{"compound": "In4Al5Sb9", "space_group": "C2", "system": "interstitial H", "method": "an ML model of the study of a defect (r²SCAN+rVV10, against HSE06's band edges)", "remark": "further charges may be stable", "defect's formation energy in mid-gap, under the growth that favours it [eV]": 1.61}
{"compound": "PbHg3S4", "space_group": "I4/mmm, no. 139", "system": "vacant Pb site, in the growth that favours it most", "method": "ML-r²SCAN with HSE06 band edges", "remark": "further charges may be stable", "formation energy with Fermi level in mid gap [eV]": 0.48}
{"compound": "Ca3BN3", "space_group": "P4/mmm, no. 123", "system": "N-site F, in the growth that favours it most", "method": "ML-r²SCAN with HSE06 band edges", "remark": "further charges may be stable", "formation energy with Fermi level in mid gap [eV]": -0.45}
{"compound": "Cu2HgSnTeSe3", "space_group": "Cm", "system": "Se vacancy, in the growth that favours it most", "method": "ML-r²SCAN+rVV10 with HSE06 band edges", "remark": "further charges may be stable", "formation energy with Fermi level in mid gap [eV]": 1.13}
{"compound": "Ag3Sn2Si3P6", "space_group": "I-43m, no. 217", "system": "P-site N, in the growth that favours it most", "method": "ML-r²SCAN with HSE06 band edges", "remark": "further charges may be stable", "formation energy with Fermi level in mid gap [eV]": 1.88}
{"compound": "ScAgGe3Se5", "space_group": "P-1", "system": "Ag vacancy, in the growth that favours it most", "method": "ML-r²SCAN+rVV10 with HSE06 band edges", "remark": "further charges may be stable", "formation energy with Fermi level in mid gap [eV]": -0.19}
{"compound": "Ba3ScInSb4", "space_group": "Pmn21, no. 31", "system": "vacant Sb site, in the growth that favours it most", "method": "ML-r²SCAN+rVV10 with HSE06 band edges", "remark": "further charges may be stable", "formation energy with Fermi level in mid gap [eV]": 1.63}
{"compound": "Bi2PSe2", "space_group": "C2/m", "system": "interstitial N, in the growth that favours it most", "method": "ML-r²SCAN+rVV10 with HSE06 band edges", "remark": "further charges may be stable", "formation energy with Fermi level in mid gap [eV]": 3.19}
{"compound": "MgGe3N4", "space_group": "P212121", "system": "Al on Ge's site", "method": "an ML model of the study of a defect (r²SCAN, against HSE06's band edges)", "remark": "further charges may be stable", "defect's formation energy in mid-gap, under the growth that favours it [eV]": 0.57}
{"compound": "BaY2Si2O7F2", "space_group": "P-1, no. 2", "system": "O-site Cl, in the growth that favours it most", "method": "ML-r²SCAN with HSE06 band edges", "remark": "further charges may be stable", "formation energy with Fermi level in mid gap [eV]": 1.81}
{"compound": "CoGeO3", "space_group": "P21/c, no. 14", "system": "H in an interstitial position, in the growth that favours it most", "method": "ML-r²SCAN+rVV10 with HSE06 band edges", "remark": "further charges may be stable", "formation energy with Fermi level in mid gap [eV]": 0.76}
{"compound": "Mg3Al4C4S", "space_group": "P63/mmc, no. 194", "system": "vacant Al site, in the growth that favours it most", "method": "ML-r²SCAN+rVV10 with HSE06 band edges", "remark": "further charges may be stable", "formation energy with Fermi level in mid gap [eV]": 3.57}
{"compound": "AgAlP2S6", "space_group": "Fdd2, no. 43", "system": "S-site F, in the growth that favours it most", "method": "ML-r²SCAN with HSE06 band edges", "remark": "further charges may be stable", "formation energy with Fermi level in mid gap [eV]": 1.41}
{"compound": "Ga4N3P", "space_group": "P-43m", "system": "N on Ga's site, in the growth that favours it most", "method": "ML-r²SCAN with HSE06 band edges", "remark": "further charges may be stable", "formation energy with Fermi level in mid gap [eV]": 7.82}
{"compound": "SiO2", "space_group": "P3121, no. 152", "system": "H in an interstitial position", "method": "an ML model of the study of a defect (r²SCAN, against HSE06's band edges)", "remark": "further charges may be stable", "defect's formation energy in mid-gap, under the growth that favours it [eV]": 1.86}
{"compound": "Ba2GaGeN", "space_group": "P21/m, no. 11", "system": "Ba-site Zr, in the growth that favours it most", "method": "ML-r²SCAN+rVV10 with HSE06 band edges", "remark": "further charges may be stable", "formation energy with Fermi level in mid gap [eV]": 2.28}
{"compound": "BaMg2Sb2", "space_group": "P-3m1, no. 164", "system": "Ba-site K, in the growth that favours it most", "method": "ML-r²SCAN+rVV10 with HSE06 band edges", "remark": "further charges may be stable", "formation energy with Fermi level in mid gap [eV]": -0.12}
{"compound": "CuZn2AlSe4", "space_group": "I-42m, no. 121", "system": "H in an interstitial position", "method": "an ML model of the study of a defect (r²SCAN, against HSE06's band edges)", "remark": "further charges may be stable", "defect's formation energy in mid-gap, under the growth that favours it [eV]": 2.00}
{"compound": "BaZn2O3", "space_group": "Immm, no. 71", "system": "Zn-site Al, in the growth that favours it most", "method": "ML-r²SCAN with HSE06 band edges", "remark": "further charges may be stable", "formation energy with Fermi level in mid gap [eV]": -0.31}
{"compound": "CdGeAs2", "space_group": "I-42d, no. 122", "system": "H in an interstitial position", "method": "an ML model of the study of a defect (r²SCAN, against HSE06's band edges)", "remark": "further charges may be stable", "defect's formation energy in mid-gap, under the growth that favours it [eV]": 1.31}
{"compound": "Sb2Se3", "space_group": "Pnma, no. 62", "system": "Se-site F, in the growth that favours it most", "method": "ML-r²SCAN+rVV10 with HSE06 band edges", "remark": "further charges may be stable", "formation energy with Fermi level in mid gap [eV]": 0.48}
{"compound": "BeS", "space_group": "F-43m, no. 216", "system": "S-site P, in the growth that favours it most", "method": "ML-r²SCAN with HSE06 band edges", "remark": "further charges may be stable", "formation energy with Fermi level in mid gap [eV]": 0.98}
{"compound": "Pt2SnSe6", "space_group": "C2/m, no. 12", "system": "Pt self-interstitial, in the growth that favours it most", "method": "ML-r²SCAN+rVV10 with HSE06 band edges", "remark": "further charges may be stable", "formation energy with Fermi level in mid gap [eV]": 1.74}
{"compound": "Cu2ZnSiTe3S", "space_group": "Cm, no. 8", "system": "Si-site Ga", "method": "an ML model of the study of a defect (r²SCAN, against HSE06's band edges)", "remark": "further charges may be stable", "defect's formation energy in mid-gap, under the growth that favours it [eV]": -0.08}